Surrogate-model predictions

Formula  Space group  System  Functional  Remark  Result
rutile SnO2  P42/mnm  beryllium substituting for tin next to a Li_i interstitial  ML-HSE06  -  pair binding energy (Be_Sn(+1) + Li_i(+1) → Be_Sn–Li_i(+2)) 0.35 eV
zinc-blende BAs  -  nearest-neighbour pair of the N-on-As substitution and substitutional Sn on the B site  ML-HSE06  -  fixed-charge binding energy for N_As(-1) + Sn_B(+1) → N_As–Sn_B(0) 1.5 eV
HfO2  P21/c  N migration by the interstitial mechanism, monoclinic, charge -1  ML-predicted r2SCAN  -  kinetic barrier to long-range diffusion 1.97 eV
zinc-blende GaAs  F-43m  Ga_As-Sc_Ga pair  estimated HSE06  shallow levels aren't counted  thermodynamic +1/0 level above the valence band 0.2 eV
LiTaO3  -  In in interstitial configuration in charge state +3, rhombohedral  ML-r2SCAN  -  long-range migration barrier 2.44 eV
monoclinic ZrO2  -  Y replacing a Zr atom beside Re substituting for Zr  surrogate HSE06  -  complex binding energy with E_F at the host's own trapped hole's level 0.27 eV
zircon-type HfSiO4  -  In_Hf substitutional defect immediately neighbouring the Zn_Si substitutional defect  estimated HSE06  -  energy lowering upon pairing, In_Hf(-1) + Zn_Si(-1) → In_Hf–Zn_Si(-2) -0.13 eV
antiferrodistortive SrTiO3  -  interstitial Be atom as a nearest neighbour of an extra H atom between lattice sites  surrogate HSE06  -  energy released by the reaction Be_i(+2) + H_i(+1) → Be_i–H_i(+3) -0.03 eV